Output of a DFT surrogate.

- PdBa2F6 (space group P-1, no. 2): ML-r²SCAN and r²SCAN+rVV10 high-frequency dielectric constant ε_∞ 2.6
- AgNbF5 (space group P-1, no. 2): ML-HSE06 high-frequency dielectric constant ε_∞ 2.6